Neural-network predictions for real and hypothetical materials

Ru(0001) on KBr(001) (rock salt structure) by ML-r2SCAN+rVV10 (remark: this method failed a lab check) -> W_sep 0.51 J m-2
R-3m MoB2(10-14) on Fd-3m Ge(100) by ML-r2SCAN+rVV10 (remark: this method failed a lab check) -> W_sep 2.19 J m-2
amorphous As69Al24B7 oxide by ML-DFT (r2SCAN) (remark: a learned potential made the glass) -> dielectric constant κ (static) 6.97
orthorhombic AlInN2(010) [wurtzite (10-10)]/rhombohedral aluminum fluoride (0001) by ML-r2SCAN+rVV10 (remark: this method failed a lab check) -> W_sep 1.24 J m-2
Ti2PdBa3 (space group P4mm) by ML-DFT (r2SCAN) -> plasma energy ħω_p 1.94 eV
amorphous Al49Sb40La11 oxide by ML-DFT (r2SCAN) (remark: a learned potential made the glass) -> estimated band gap Eg including band-tail states 3.12 eV
non-crystalline Si0.81Sc0.19O1.607N0.199 by ML-DFT (r2SCAN) (remark: a learned potential made the glass) -> estimated band gap Eg including band-tail states 3.67 eV
Sr4HfP4 (space group P43212) by ML-r2SCAN+rVV10 -> average electron effective mass 0.97 mₑ